* beryllium chloride (Ibam, #72): ML-HSE06+D3 ΔEf -1.62 eV per atom
* Sc3RhGa5 (Pm-3m, #221): ML-DFT-r2SCAN ΔEf -0.75 eV per atom
* Sr2In3Fe5B3 (C2/c, #15): ML-DFT-r2SCAN ΔEf -0.08 eV per atom
* SrCu3 (R-3m, #166): ML-DFT-r2SCAN ΔEf -0.04 eV per atom
* MoPd2Si3 (Pmc2_1, #26): ML-BEEF-vdW ΔEf -0.50 eV per atom
* Pt3B (Pnma, #62): ML-DFT-r2SCAN ΔEf -0.20 eV per atom
* Y2PuTl3Se4S2 (C2/m, #12): ML-DFT-r2SCAN ΔEf -1.57 eV per atom
* SrNbWO6 (P-1, #2): ML-r2SCAN+U ΔEf -2.81 eV per atom